Estimates, from a fitted model

# ML-estimated second-order elastic constant C44 [GPa]; ML-estimated mean atomic volume [Å^3]; ML-estimated enthalpy of formation [eV/atom]; ML-estimated bulk modulus K [gigapascals]
RbSrHBr$_{2}$, 10.9 29 -1.7 21.9
nickel cobalt germanide (Ni$_{1.764}$Co$_{1.176}$Ge), 76 11.5 -0.24 192
Cd$_{4}$Br$_{6}$O, 11.0 27 -1.1 26.5
Bi$_{2}$B$_{5}$F$_{21}$, 13.7 13.4 -2.8 19.6
potassium neodymium zinc selenide (KNdZnSe$_{3}$), 13.6 28 -1.6 28.3
AlSi$_{4}$PN$_{4}$O$_{6}$, 62 13.0 -2.2 127
lanthanum magnesium fluoride (La$_{2}$MgF$_{8}$) (space group I-4), 32.8 13.4 -4.3 84
cerium europium oxide (Ce$_{0.9}$Eu$_{0.1}$O$_{1.925}$), 60 13.5 -3.8 194